Surrogate-model predictions for materials that may not exist.

* Ir6 Mn4 O19 in I23, No. 197: ML-r2SCAN Js 0.36 T